Machine-learning estimates, not calculations

surrogate HSE gives a pair made of a vanadium-for-Si substitution and a Cl-for-Si substitution in 4H-silicon carbide (P6_3mc, hexagonal) a binding energy (positive if they attract) (Cl_Si(+2) + vanadium_Si(+1) → Cl_Si–vanadium_Si(+3)) of 0.02 eV.